Estimated by a model fitted to DFT

We ran surrogate r2SCAN+rVV10 on LuMg(100) covered by TaN(10$\bar{1}$0) [P$\bar{6}$m2] and found that its interfacial work of separation is 3.12 J/m^2.

We ran surrogate r2SCAN+rVV10 on TiSi(210) covered by WSi$_{2}$(001) and found that its interfacial work of separation is 2.67 J/m^2.

We ran surrogate r2SCAN+rVV10 on Cu$_{3}$Sn(021) covered by MoP$_{2}$(111) and found that its interfacial work of separation is 1.91 J/m^2.

We ran surrogate r2SCAN+rVV10 on HfSi$_{2}$(021) covered by Al(110) and found that its interfacial work of separation is 2.04 J/m^2.

We ran surrogate r2SCAN+rVV10 on Be(10$\bar{1}$0) covered by TaSi$_{2}$(10$\bar{1}$0) and found that its interfacial work of separation is 2.95 J/m^2.

We ran surrogate r2SCAN+rVV10 on R-3c LaCuO3(10-14) on Im-3m Ra(110) and found that its interfacial work of separation is 3.28 J/m^2.

When Ba$_{2}$NF(0001) covered by Zr$_{3}$AlN(021) is calculated with surrogate r2SCAN+rVV10 (remark: this method failed a lab check: work of separation), the interfacial work of separation is 1.37 J/m^2.

When Ba$_{3}$P$_{2}$O$_{8}$(0001) covered by Te$_{2}$O$_{5}$(001) is calculated with surrogate r2SCAN+rVV10, the interfacial work of separation is 0.32 J/m^2.

When MgBr$_{2}$(0001) covered by MgTe(10$\bar{1}$0) is calculated with surrogate r2SCAN+rVV10, the interfacial work of separation is 0.14 J/m^2.

When NbIr(100) covered by Bi(0001) is calculated with surrogate r2SCAN+rVV10, the interfacial work of separation is 2.39 J/m^2.

When ScVO$_{4}$(100) covered by HfGeO$_{4}$(112) is calculated with surrogate r2SCAN+rVV10, the interfacial work of separation is 1.75 J/m^2.

When Pm-3m SrZrO3(110) on F-43m HoAuSn(110) is calculated with surrogate r2SCAN+rVV10, the interfacial work of separation is 1.55 J/m^2.

We ran surrogate r2SCAN+rVV10 on Mo(110) covered by ZrW$_{2}$(111) and found that its interfacial work of separation is 6.05 J/m^2.

When AgMg(110) on LiYF4(101) (scheelite structure) is calculated with surrogate r2SCAN+rVV10 (remark: this method failed a lab check: a work of adhesion's change between two substrates), the interfacial work of separation is 0.54 J/m^2.

We ran surrogate r2SCAN+rVV10 on ε-GaSe(0001) covered by TiW(100) [bcc (100)] (remark: this method failed a lab check: work of separation) and found that its interfacial work of separation is 2.08 J/m^2.

When V$_{3}$Si(111) covered by LaPd$_{3}$(111) is calculated with surrogate r2SCAN+rVV10, the interfacial work of separation is 3.12 J/m^2.

We ran surrogate r2SCAN+rVV10 on Re(0001) covered by ScRh$_{3}$(111) and found that its interfacial work of separation is 5.52 J/m^2.

We ran surrogate r2SCAN+rVV10 on Cmcm SrSn(001) on Pm-3m LaPd3(110) and found that its interfacial work of separation is 2.22 J/m^2.

We ran surrogate r2SCAN+rVV10 on Ta$_{2}$GaC(0001) covered by Mo$_{5}$Si$_{3}$(101) and found that its interfacial work of separation is 4.87 J/m^2.

We ran surrogate r2SCAN+rVV10 on cubic La$_{2}$O$_{3}$(110) covered by YScO$_{3}$(100) and found that its interfacial work of separation is 1.6 J/m^2.

When PaIr$_{3}$(110) covered by PdSi(011) is calculated with surrogate r2SCAN+rVV10, the interfacial work of separation is 3.97 J/m^2.

When ThGe(100) covered by Mo$_{2}$N(001) is calculated with surrogate r2SCAN+rVV10, the interfacial work of separation is 3.64 J/m^2.

We ran surrogate r2SCAN+rVV10 on P63/mmc Ti(0001) on R-3m RbLuSe2(10-14) (remark: this method failed a lab check: work of separation) and found that its interfacial work of separation is 1.29 J/m^2.

We ran surrogate r2SCAN+rVV10 on NaF(100) covered by Ta$_{5}$B$_{6}$(010) (remark: this method failed a lab check: work of separation) and found that its interfacial work of separation is 0.82 J/m^2.

When Rb$_{2}$P$_{3}$(111) covered by Ni$_{3}$P(110) is calculated with surrogate r2SCAN+rVV10 (remark: this method failed a lab check: work of separation), the interfacial work of separation is 1.06 J/m^2.

When MoSi$_{2}$(001) covered by NiSb(10$\bar{1}$0) is calculated with surrogate r2SCAN+rVV10, the interfacial work of separation is 1.4 J/m^2.

We ran surrogate r2SCAN+rVV10 on Fm-3m TbTe(100) on P4/mmm TiAl(101) and found that its interfacial work of separation is 1.49 J/m^2.

When Pm-3m NbIr3(111) on P6/mmm ThIr5(0001) is calculated with surrogate r2SCAN+rVV10, the interfacial work of separation is 5.76 J/m^2.

We ran surrogate r2SCAN+rVV10 on InGaSb$_{2}$(100) [zincblende (110)] covered by Ru(0001) (remark: this method failed a lab check: work of separation) and found that its interfacial work of separation is 2.29 J/m^2.

We ran surrogate r2SCAN+rVV10 on MoP(0001) covered by V$_{8}$N(100) and found that its interfacial work of separation is 5.83 J/m^2.

We ran surrogate r2SCAN+rVV10 on Pm-3m HfRu(110) on F-43m BN(110) (remark: this method failed a lab check: work of separation) and found that its interfacial work of separation is 2.86 J/m^2.

We ran surrogate r2SCAN+rVV10 on NdAlO$_{3}$(11$\bar{2}$0) covered by ZrW$_{2}$(110) (remark: this method failed a lab check: work of separation) and found that its interfacial work of separation is 2.62 J/m^2.